Estimated by a model fitted to DFT

## monoclinic HfO2 (P21/c), Zr on Hf's site next to interstitial Fe
surrogate HSE06 results
pairing energy for Zr_Hf⁰ + Fe_i²⁻ -> (Zr_Hf-Fe_i)²⁻ (positive if bound): 0.28 eV

## 2H-WSe2, missing W atom next to substitutional In on the W site
ML-estimated HSE06 results
pairing energy for Fermi level at the conduction band minimum (positive if bound): -0.33 eV

## InP, substitutional F on the P site next to substitutional B on the In site
estimated HSE06 results
pairing energy for Fermi level at the valence band maximum (positive if bound): 0.69 eV

## monoclinic ordered Hf0.5Zr0.5O2 (Pc, monoclinic), substitutional Mn on the Zr site next to substitutional In on the Zr site, chemically ordered alloy
ML-estimated HSE06 results
pairing energy for In_Zr⁰ + Mn_Zr¹⁺ -> (In_Zr-Mn_Zr)¹⁺ (positive if bound): 0.47 eV

## GaAs, N interstitial next to substitutional F on the As site
ML-HSE06 results
pairing energy for Fermi level at the conduction band minimum (positive if bound): 1.51 eV

## α-Al2O3 (R-3c, rhombohedral), Be interstitial next to substitutional La on the Al site
ML-estimated HSE06 results
pairing energy for neutral defects (positive if bound): 0.36 eV

## cubic diamond (C), Li interstitial next to substitutional Be
ML-HSE06 results
pairing energy for Be_C¹⁻ + Li_i¹⁺ -> (Be_C-Li_i)⁰ (positive if bound): 2.87 eV

## hexagonal La2O3 (P-3m1, trigonal), substitutional In on the La site next to substitutional As on the O site
surrogate HSE06 results
pairing energy for As_O¹⁻ + In_La²⁻ -> (As_O-In_La)³⁻ (positive if bound): 0.56 eV

## Si2N2O (Cmc21), N on O's site next to Te on O's site
ML-predicted HSE06 results
pairing energy for N_O⁰ + Te_O²⁺ -> (N_O-Te_O)²⁺ (positive if bound): 1.29 eV

## ZnO, substitutional Si on the O site next to substitutional F on the O site
estimated HSE06 results
pairing energy for F_O¹⁺ + Si_O²⁺ -> (F_O-Si_O)³⁺ (positive if bound): -0.55 eV

## 2H-MoS2, N interstitial next to substitutional In on the Mo site
ML-estimated HSE06 results
pairing energy for In_Mo²⁻ + N_i⁰ -> (In_Mo-N_i)²⁻ (positive if bound): 0.36 eV

## β-Si3N4 (P63/m, hexagonal), substitutional S on the N site next to substitutional Ca on the Si site
ML-estimated HSE06 results
pairing energy for Ca_Si²⁻ + S_N¹⁺ -> (Ca_Si-S_N)¹⁻ (positive if bound): 1.81 eV

## AlN, vanadium interstitial next to substitutional Mn on the Al site
ML-estimated HSE06 results
pairing energy for Fermi level in the middle of the gap (positive if bound): 1.98 eV

## anatase (TiO2), substitutional Mo on the Ti site next to substitutional Al on the Ti site
surrogate HSE06 results
pairing energy for Fermi level at the conduction band minimum (positive if bound): 0.03 eV

## quartz (SiO2) (P3221, trigonal), C interstitial next to substitutional F on the O site
surrogate HSE06 results
pairing energy for F_O¹⁺ + C_i²⁺ -> (F_O-C_i)³⁺ (positive if bound): -1.68 eV

## β-Ga2O3, substitutional Sc on the Ga site next to substitutional Ba on the Ga site
estimated HSE06 results
pairing energy for Ba_Ga¹⁺ + Sc_Ga⁰ -> (Ba_Ga-Sc_Ga)¹⁺ (positive if bound): 0.23 eV